crystal; space group; case; functional; remark; formation energy at the VBM for charge state -1 [eV]
Ag2V2Te3; P6_3/mmc; v_Te center, optimal growth conditions for forming the defect; ML-r2SCAN with HSE06 band edges; further charges may be stable; 2.96
CaCd2ZnTe4; I-4; Al_Ca center, optimal growth conditions for forming the defect; ML-r2SCAN+rVV10 with HSE06 band edges; further charges may be stable; 2.85
HfS2; Fd-3m; H_i center, optimal growth conditions for forming the defect; ML-r2SCAN with HSE06 band edges; further charges may be stable; 3.16
BeZnSn2As4; I-4; interstitial H, in the growth that favours it most; ML-r2SCAN with HSE06 band edges; further charges may be stable; 2.82
In3AlSb4; I-42m; C_Sb center, optimal growth conditions for forming the defect; ML-r2SCAN+rVV10 with HSE06 band edges; further charges may be stable; 3.08
BaSi(PO4)2; C2/m; Nb_Si center, optimal growth conditions for forming the defect; ML-r2SCAN with HSE06 band edges; further charges may be stable; 6.70
Sr2In2O5; C2/m; N_O center, optimal growth conditions for forming the defect; ML-r2SCAN with HSE06 band edges; further charges may be stable; 4.22
orthorhombic AgGaS2; -; Co_Ga center, optimal growth conditions for forming the defect; ML-r2SCAN with HSE06 band edges; further charges may be stable; 1.57
ZnCdSe2; P3m1; V_Zn center, optimal growth conditions for forming the defect; ML-r2SCAN+rVV10 with HSE06 band edges; further charges may be stable; 2.30
InAl3Sb4; P-43m; Sb vacancy, in the growth that favours it most; ML-r2SCAN+rVV10 with HSE06 band edges; further charges may be stable; 3.62
HgMgS2; Cm; Ba_Hg center, optimal growth conditions for forming the defect; ML-r2SCAN+rVV10 with HSE06 band edges; further charges may be stable; 4.03
DyBi2O4I; P4/mmm; Zr_Dy center, optimal growth conditions for forming the defect; ML-r2SCAN with HSE06 band edges; further charges may be stable; 4.05